Estimates, from a fitted model

The ML-estimated elastic constant c33 of tetragonal TmAlCo2B2 [I4/mmm, no. 139] at room temperature is 239 GPa.